Estimates for ideal, clean interfaces

[ML-estimated r2SCAN+rVV10] YbHg(100)/CaAgAs(10-10) junction (remark: this method failed a lab check: work of separation): work of separation W_sep = 2.23 J/m²